Estimates, from a fitted model

ML-estimated characteristic Debye temperature [K]
La7As12Se17 is 226
AgSn₂N₅ is 347
Hf0.04Zr0.96As1.4Se0.5 is 352
Ba₃Zr₄Fe₃Rh₂N₇ is 338
La₁.₅₉Ba₀.₄₁NiO₄ is 376
La₃ZrRh₅ is 192
Mn₂RhSb is 253
NiSbS3 is 250